Estimated by a model fitted to DFT

ML-estimated HSE06 run on CuAu-type In0.5Ga0.5As, Ti–Sn defect pair (TiGa–SnGa), compositionally ordered alloy finished: binding energy of the complex for (Sn(Ga)-Ti(Ga))[+2] formed from Sn(Ga)[+1] + Ti(Ga)[+1] (isolated defects minus complex) = -0.25 eV
estimated HSE06 run on α-Al2O3 in No. 167, vacancy–P defect pair (VO–PO) (remark: shallow levels aren't counted) finished: trap depth E_c − E_t (-3/-2) = 0.12 eV
ML-HSE06 run on AlAs in F-43m, I migration by the interstitial mechanism, zinc-blende, charge -1 finished: migration barrier = 1.17 eV
ML-predicted HSE06 run on 2H-WSe2, vacancy–Zr defect pair (VW–ZrW) finished: binding energy of the complex for (Zr(W)-V(W))[-3] formed from Zr(W)[-2] + V(W)[-1] (isolated defects minus complex) = 0.12 eV
surrogate r2SCAN run on garnet Y3Al5O12, C(i) diffusion, q=-2 finished: migration barrier = 1.23 eV
estimated HSE06 run on wurtzite AlN, Te–Ca defect pair (TeN–CaAl) finished: binding energy of the complex for (Ca(Al)-Te(N))[+1] formed from Ca(Al)[0] + Te(N)[+1] (isolated defects minus complex) = 1.31 eV
surrogate HSE06 run on C in No. 227, F–As defect pair (F(i)–As(C)) finished: binding energy of the complex for (As(C)-F(i))[0] formed from As(C)[+1] + F(i)[-1] (isolated defects minus complex) = 0.89 eV
ML-HSE06 run on zircon-type ZrSiO4, Hf–Ge defect pair (HfZr–GeZr) finished: binding energy of the complex for neutral pair from neutral constituents (isolated defects minus complex) = 0.01 eV
ML-predicted r2SCAN run on TiSi2 in Fddd, O migration by the interstitial mechanism, C54 finished: migration barrier = 1.05 eV
ML-estimated HSE06 run on wurtzite ZnO in P63mc, In on Zn's site next to Sr on Zn's site finished: binding energy of the complex for (In(Zn)-Sr(Zn))[+1] formed from In(Zn)[+1] + Sr(Zn)[0] (isolated defects minus complex) = -0.03 eV
estimated r2SCAN run on fcc Au, diffusion of the Mo(Au)-V(Au) complex finished: migration barrier = 1.04 eV
surrogate HSE06 run on diamond cubic Si, Na–vacancy defect pair (Na(i)–V(Si)) finished: binding energy of the complex for (V(Si)-Na(i))[0] formed from V(Si)[-1] + Na(i)[+1] (isolated defects minus complex) = 1.02 eV
ML-estimated HSE06 run on wurtzite GaN, Fe–Cd defect pair (Fe(i)–Cd(Ga)) finished: binding energy of the complex for E_F at the VBM (isolated defects minus complex) = 1.2 eV
ML-predicted HSE06 run on cubic InP in No. 216, Ga–B defect pair (GaP–BIn) finished: binding energy of the complex for (B(In)-Ga(P))[0] formed from B(In)[0] + Ga(P)[0] (isolated defects minus complex) = 0.68 eV
ML-estimated HSE06 run on GeO2 in P3121, Cr migration by the interstitial mechanism, α-quartz, charge +1 finished: migration barrier = 0.38 eV
ML-predicted HSE06 run on 4H-SiC, vacancy–Si defect pair (VSi–SiC) (remark: shallow levels aren't counted) finished: trap level E_t − E_v (-1/0) = 1.48 eV